# Approximate values from a learned model for materials that may not exist

Eu2ZnF6 [P21/c, no. 14]
functional: ML-r2SCAN+U shifted to the HSE06 gap
photon energy at which the direct absorption coefficient reaches 1 μm⁻¹: 3.31 eV

MgAgKCl4 [Imma, no. 74]
functional: ML-r2SCAN+rVV10 shifted to the HSE06 gap
photon energy at which the direct absorption coefficient reaches 1 μm⁻¹: 4.97 eV

C16H14Ta4O5 [P-1, no. 2]
functional: ML-r2SCAN+rVV10 shifted to the HSE06 gap
photon energy at which the direct absorption coefficient reaches 1 μm⁻¹: 3.01 eV

Ca3Rb4H10 [Cmcm, no. 63]
functional: ML-r2SCAN shifted to the HSE06 gap
photon energy at which the direct absorption coefficient reaches 1 μm⁻¹: 4.48 eV

C13H13BrN2O3 [P-1]
functional: ML-r2SCAN+rVV10 shifted to the HSE06 gap
photon energy at which the direct absorption coefficient reaches 1 μm⁻¹: 3.50 eV

Pb2PoO5 [C2/c, no. 15]
functional: ML-r2SCAN shifted to the HSE06 gap
photon energy at which the direct absorption coefficient reaches 1 μm⁻¹: 2.50 eV

SrLi4O3 [P-1, no. 2]
functional: ML-r2SCAN shifted to the HSE06 gap
photon energy at which the direct absorption coefficient reaches 1 μm⁻¹: 5.90 eV

HfSe2Cl2 [C2/m, no. 12]
functional: ML-r2SCAN+rVV10 shifted to the HSE06 gap
photon energy at which the direct absorption coefficient reaches 1 μm⁻¹: 2.20 eV

CdMg3S4 [Pmn21, no. 31]
functional: ML-r2SCAN shifted to the HSE06 gap
photon energy at which the direct absorption coefficient reaches 1 μm⁻¹: 3.92 eV

LiZrO5As [C2/c, no. 15]
functional: ML-r2SCAN shifted to the HSE06 gap
photon energy at which the direct absorption coefficient reaches 1 μm⁻¹: 5.73 eV

C10H6N2O4S [P-1]
functional: ML-r2SCAN+rVV10 shifted to the HSE06 gap
photon energy at which the direct absorption coefficient reaches 1 μm⁻¹: 2.68 eV

K3YB2O6 [C2/m, no. 12]
functional: ML-r2SCAN shifted to the HSE06 gap
photon energy at which the direct absorption coefficient reaches 1 μm⁻¹: 6.30 eV

CaAg2GeSe4 [I-42m, no. 121]
functional: ML-r2SCAN+rVV10 shifted to the HSE06 gap
photon energy at which the direct absorption coefficient reaches 1 μm⁻¹: 1.67 eV

NaPaAs2 [I41/amd]
functional: ML-r2SCAN shifted to the HSE06 gap+SOC
photon energy at which the direct absorption coefficient reaches 1 μm⁻¹: 1.28 eV

CdBeSi2P4 [P-1, no. 2]
functional: ML-r2SCAN shifted to the HSE06 gap
photon energy at which the direct absorption coefficient reaches 1 μm⁻¹: 2.53 eV

Cd2Mg3O5 [P21/m, no. 11]
functional: ML-r2SCAN shifted to the HSE06 gap
photon energy at which the direct absorption coefficient reaches 1 μm⁻¹: 3.29 eV

VCaF5 [C2/c, no. 15]
functional: ML-r2SCAN+U shifted to the HSE06 gap
photon energy at which the direct absorption coefficient reaches 1 μm⁻¹: 5.73 eV

Sn3Mg2O8 [P-1, no. 2]
functional: ML-r2SCAN shifted to the HSE06 gap
photon energy at which the direct absorption coefficient reaches 1 μm⁻¹: 4.26 eV

NpTm2Na2S6 [C2/m, no. 12]
functional: ML-r2SCAN shifted to the HSE06 gap
photon energy at which the direct absorption coefficient reaches 1 μm⁻¹: 3.22 eV

Gd6FeF10 [P-1]
functional: ML-r2SCAN+rVV10 shifted to the HSE06 gap
photon energy at which the direct absorption coefficient reaches 1 μm⁻¹: 1.39 eV

Mg2TiCl6 [Pnnm]
functional: ML-r2SCAN+U+rVV10 shifted to the HSE06 gap
photon energy at which the direct absorption coefficient reaches 1 μm⁻¹: 3.61 eV

Cd3BaO4 [Cmmm, no. 65]
functional: ML-r2SCAN shifted to the HSE06 gap
photon energy at which the direct absorption coefficient reaches 1 μm⁻¹: 2.36 eV

MnCoYO5 [P3, no. 143]
functional: ML-r2SCAN+U shifted to the HSE06 gap
photon energy at which the direct absorption coefficient reaches 1 μm⁻¹: 3.29 eV

Cs2GdScTe4 [P-3m1]
functional: ML-r2SCAN+rVV10 shifted to the HSE06 gap
photon energy at which the direct absorption coefficient reaches 1 μm⁻¹: 2.15 eV

Sc2HfC2Cl3O7 [P-1, no. 2]
functional: ML-r2SCAN+rVV10 shifted to the HSE06 gap
photon energy at which the direct absorption coefficient reaches 1 μm⁻¹: 4.35 eV

CoBeF5 [C2/m, no. 12]
functional: ML-r2SCAN+U shifted to the HSE06 gap
photon energy at which the direct absorption coefficient reaches 1 μm⁻¹: 4.13 eV

Ag2KRb3As2 [Pm, no. 6]
functional: ML-r2SCAN+rVV10 shifted to the HSE06 gap
photon energy at which the direct absorption coefficient reaches 1 μm⁻¹: 2.13 eV

Pb12H15ClO3 [P-1, no. 2]
functional: ML-r2SCAN+rVV10 shifted to the HSE06 gap
photon energy at which the direct absorption coefficient reaches 1 μm⁻¹: 2.62 eV

Na3NbS2Se2 [Fmm2]
functional: ML-r2SCAN+rVV10 shifted to the HSE06 gap
photon energy at which the direct absorption coefficient reaches 1 μm⁻¹: 2.66 eV

SrHgTe2 [Pnnm]
functional: ML-r2SCAN+rVV10 shifted to the HSE06 gap
photon energy at which the direct absorption coefficient reaches 1 μm⁻¹: 1.76 eV

C12H8B2I2 [P-1, no. 2]
functional: ML-r2SCAN+rVV10 shifted to the HSE06 gap
photon energy at which the direct absorption coefficient reaches 1 μm⁻¹: 2.77 eV

HgSr2TeO6 [C2/m, no. 12]
functional: ML-r2SCAN shifted to the HSE06 gap
photon energy at which the direct absorption coefficient reaches 1 μm⁻¹: 3.38 eV